Machine-learning estimates, not calculations

1. Si2N2O (Cmc21), interstitial Ti diffusion, orthorhombic, charge +4: surrogate HSE06 energy barrier for diffusion (excluding formation) 1.24 eV
2. monoclinic HfO2 (P21/c), F_O-Mn_i complex: surrogate HSE06 (remark: shallow levels aren't counted) +4/+3 thermodynamic level (from VBM) 1.73 eV
3. α-Al2O3, C on Al's site next to interstitial Na: estimated HSE06 binding energy (positive if they attract) (C_Al(-3) + Na_i(-1) → C_Al–Na_i(-4)) 4.17 eV
4. 2H-WS2, In on W's site next to Na on W's site: ML-estimated HSE06 binding energy associated with In_W(-2) + Na_W(-1) → In_W–Na_W(-3) -0.14 eV
5. 4H-SiC (P63mc), As at a site normally held by Si and a single Be atom replacing C side by side: estimated HSE06 (remark: shallow levels aren't counted) +1/0 transition level relative to the CBM (downward) 2.63 eV
6. zinc-blende GaAs, H interstitial immediately neighbouring an extra Li atom between lattice sites: ML-HSE06 binding energy at E_F = the valence band's top -0.23 eV
7. ZnSe (F-43m), migration of interstitial carbon, zinc-blende, charge -2: estimated HSE06 energy barrier for diffusion (excluding formation) 1.15 eV
8. wurtzite GaN, K in place of one Ga atom paired with a N interstitial: estimated HSE06 (remark: shallow levels aren't counted) E(-1/-2) − E_VBM 3.18 eV
9. beta-Si3N4 (P63/m), Ta_Si-C_i complex: ML-HSE06 (remark: shallow levels aren't counted) location of ε(-2/-3) above the valence band edge 5.53 eV
10. hexagonal BN, extra Mn atom between lattice sites paired with Hf on the B sublattice at nearest-neighbour distance: ML-HSE06 neutral-state association energy 2.26 eV
11. diamond, F at an interstitial site adjacent to one Si atom in place of a host C atom: ML-predicted HSE06 binding energy (positive if they attract) (Fermi level at the conduction band's bottom) -0.22 eV
12. rutile (TiO2), nearest-neighbor pair of a Li_i interstitial and a Be_Ti substitution: surrogate HSE06 binding energy in the neutral charge state 3.17 eV